Surrogate-model predictions for known or invented materials (not calculations):

Compound	Symmetry	Functional	Minimum plasma frequency [eV]
tetragonal Ti3Mo12Zn	P4/mmm, no. 123	ML-r2SCAN	3.58